This document contains no calculations or measurements, only machine-learned estimates of what each named method would give. Some random noise has been added.

With ML-predicted r2SCAN, the relaxed separation energy per unit area for an interface holding Cl impurities at 2.4e14 cm⁻² between NiAl(110) and Ni2Si(210) (Co2Si structure) (remark: not checked against measurements) is about 0.8 J/m2.
In the ML-predicted r2SCAN+rVV10 description of the Pb(111)/Si-ended RuSi(111) (caesium chloride structure) stack with 4.9 atoms of Cl per square nanometre between the layers (remark: this method has passed no lab check, and failed one on pairs that react), the relaxed work of separation (impurity left on the energetically preferred surface) is 0.5 J/m².
Going by ML-predicted HSE06, the pair binding energy (neutral charge states, negative if unbound) for the nearest-neighbour pair of a single Si atom replacing W and an interstitial Pd atom in bulk 2H-WS2 should be 1.8 eV.
Note on Te at a site normally held by Si at the junction of Ti3Sb and Si(001) (remark: an idealized interface): segregation energy (energy change on moving the dopant from inside the semiconductor to its most stable interface site) with ML-predicted r2SCAN is -1.5 eV.
The relaxed separation work obtained with ML-predicted r2SCAN+rVV10 for an overlayer of Pd(111) on olivine-type BeAl2O4(100) with 1.2e15 atoms/cm² of C at the buried interface (remark: this method failed a lab check: a work of adhesion's change between two substrates) is 1.01 J/m².
The predicted pair binding energy (energy of the isolated neutral defects minus that of the neutral pair) for a complex of a single Re atom replacing Si and a vacancy left by a missing Ge atom at nearest-neighbour separation in SiGe, using ML-predicted HSE06, is 2.5 eV.
In the ML-predicted HSE06 description of a pair of adjacent defects in SiGe comprising an extra C atom between lattice sites and an extra Pt atom between lattice sites, the pair binding energy (energy of the isolated neutral defects minus that of the neutral pair) is 1.2 eV.
For the binding energy (drop in energy from two distant neutral defects to one neutral pair) for the centre in orthorhombic Si2N2O resulting from the capture of interstitial Ta by a single O vacancy, the ML-predicted HSE06 value is 3.40 eV.
The ML-predicted HSE06 pairing energy (isolated neutral defects minus neutral pair, positive if bound) for the first-neighbour pair formed by the Si_Ge substitutional defect and a single Mo atom replacing Ge in germanium is about 0.3 eV.
